These calculated values have been blurred a little, so none is exact

* wurtzite GaN, nearest-neighbor pair of Li at a Ga site and F at a N site: approximate HSE06 E(+1/0) − E_VBM 0.41 eV
* monoclinic HfO2, F replacing an O atom paired with a V_Hf vacancy: approximate HSE06 (remark: the host may rearrange around F_O–v_Hf(0); the host may rearrange around F_O–v_Hf(-1)) ε(0/-1) referenced to the valence band edge 2.28 eV
* HfZrO4 [Pc], nearest-neighbor pair of W on the Hf site and a F_O substitution, an ordered alloy: approximate HSE06 thermodynamic +1/0 level above the valence band 4.9 eV
* α-Al2O3, nearest-neighbor pair of Cl at an O site and Cl at an O site: approximate HSE06 ε(+2/0) above the valence band maximum 7.38 eV
* monoclinic ZrO2, chlorine atom occupying an oxygen site next to an oxygen vacancy: approximate HSE06 (remark: Cl_O–v_O(+5) may not be converged) +5/+3 charge-state transition energy above the VBM 0.17 eV
* quartz-type GeO2, P_Ge-V_O complex: approximate HSE06 (remark: P_Ge–v_O(0) is lower with its parts further apart) location of ε(+1/0) above the valence band edge 4.13 eV
* hexagonal La2O3, Y substituting for La beside Sr in place of one La atom: approximate HSE06 transition level above valence band (0/-1) 0.53 eV
* wurtzite AlN, V_N vacancy: approximate HSE06 thermodynamic -1/-2 level above the valence band 5.59 eV
* bixbyite In2O3 [Ia-3], nearest-neighbour pair of a single Zn atom replacing In and one N atom in place of a host O atom: approximate HSE06 location of ε(+2/+1) above the valence band edge 1.5 eV
* tetragonal SrTiO3, Al on Ti's site next to a vacancy of O: approximate HSE06 (remark: sensitive to the host's soft mode; the perfect host can distort, which the reference lacks) location of ε(+2/+1) above the valence band edge 0.46 eV
* β-Si3N4 [P63/m], vacancy of Si next to interstitial O: approximate HSE06 (remark: v_Si–O_i(-4) may not be converged; the host may rearrange around v_Si–O_i(-5); v_Si–O_i(-5) may not be converged; v_Si–O_i can rearrange into a lower defect) position of the -4/-5 level above the VBM 4.15 eV
* zinc-blende ZnSe [F-43m], Cl occupying one Se site in the first coordination shell of a single Se vacancy: approximate HSE06 (remark: the host may rearrange around Cl_Se–v_Se(+1)) transition level above valence band (+3/+1) 1.03 eV